{"compound": "V₂ZnBiPO₁₁", "space_group": "#2", "method": "ML-r²SCAN", "K0 [GPa]": 61}
{"compound": "SrCa3Zr3VN8", "space_group": "Pmm2", "method": "ML-r²SCAN", "K0 [GPa]": 140}